Within ML-DFT-r2SCAN, Sr2RhTeO6 (C2/m) is found to have a rigidity modulus of 47.8 GPa.
Ba2La3Si3O12H (P63/m) was studied in ML-DFT-r2SCAN, where its ε_s equals 13.7.
The (010) surface of CaBiO3 (P21/c) was studied in ML-DFT-r2SCAN, where its ionisation energy equals 5.23 eV.
Within ML-DFT-r2SCAN, a (102)-oriented surface of Pd12Pt3Zn (Pnma) is found to have a specific surface energy of 1.70 J/m2.
The (001) surface of NbO(PO4) (P4/n) was studied in ML-r²SCAN+rVV10, where its specific surface energy equals 0.54 J/m2.
Within ML-DFT-r2SCAN, non-crystalline Si31.4Ba12.8O16.2N39.6 (remark: a learned potential made the glass) is found to have a zero-frequency dielectric constant of 11.0.
Within ML-DFT-r2SCAN, non-crystalline Ti26.7Ba9.9O63.4 (remark: a learned potential made the glass) is found to have a zero-frequency dielectric constant of 21.9.
MgTa2N4 (R-3) was studied in ML-DFT-HSE06, where its estimated band gap equals 3.70 eV.
Within ML-r²SCAN+rVV10, C16H12Br2N4O (Fdd2) is found to have an estimated band gap of 3.00 eV.
Within ML-RPBE, a (110)-oriented surface of Sc3Mn4Bi (Im-3m) is found to have a RPBE E_ad(CO) of -2.05 eV.
a solid solution of sulfur in aluminum at a temperature of 450 K was studied in ML-DFT-r2SCAN, where its free energy of solute segregation to grain boundaries equals -1.09 eV.
O vacancy migration in Ac3YSi2O10 (P-1) (ion charge: -2, path: the easiest) was studied in ML-HSE06 on a learned potential's paths, where its diffusion barrier equals 0.53 eV.